{"compound": "ruthenium diboride-structured RuB2(110) with a W(110) overlayer", "method": "ML-r2SCAN+rVV10", "remark": "this method failed a lab check", "work of separation W_sep [J/m2]": 5.1}
{"compound": "B2GaSc2", "space_group": "Cmmm", "system": "vacancy-mediated B self-diffusion, path: the easiest", "method": "ML-r2SCAN on a learned potential's paths", "migration barrier [eV]": 1.8}
{"compound": "As5Sc10Se5Sm", "space_group": "Cmce", "method": "ML-r²SCAN", "plasma frequency ωp [eV]": 3.6}
{"compound": "single-layer WSi2N4 supported on Ru(10-10)", "method": "ML-r2SCAN+rVV10", "unrelaxed work of separation W_sep [J/m2]": 0.6}
{"compound": "Mg4S6SeTe6Zn9", "space_group": "Pc", "system": "(0 1 0) surface plane", "method": "ML-r2SCAN+rVV10", "ionisation energy [eV]": 5.9}
{"compound": "C2H3KS3", "space_group": "P21/c", "system": "neutral vacancy on the S sublattice, under sulfur-rich conditions", "method": "ML-r²SCAN", "energy of formation [eV]": 0.6}
{"compound": "Ga4O9Pt3Zn", "space_group": "P-62m", "system": "(10-10) surface plane", "method": "ML-RPBE", "RPBE Ead(CO) [eV]": -1.3}
{"compound": "As5Sc6Se", "space_group": "C2/m", "system": "neutral vacancy on the Se sublattice, under selenium-rich conditions", "method": "ML-r²SCAN", "energy of formation [eV]": 4.6}
{"compound": "interface of NaSbO3 with BaxSr1−xTiO3 (x = 0.5), strained to KNb0.5Sb0.5O3 (001)", "method": "an ML model of a dielectric-dependent hybrid with spin–orbit coupling", "remark": "this method failed a lab check", "valence band offset (NaSbO3 relative to Ba0.5Sr0.5TiO3) [eV]": -0.9}
{"compound": "CoO8Ta2Ti", "space_group": "C2/m", "method": "ML-r2SCAN+U", "hole mass [m_0]": 4}
{"compound": "non-crystalline In0.68La0.17Sr0.15O1.425", "method": "ML-r2SCAN+rVV10", "remark": "a learned potential made the glass", "ρ [g cm⁻³]": 6.3}
{"compound": "In4Pd10Sc5Tl6Zn2", "space_group": "P3m1", "system": "(01-11) surface plane", "method": "ML-r²SCAN", "hydrogen adsorption energy calculated with the r²SCAN functional [eV]": -0.4}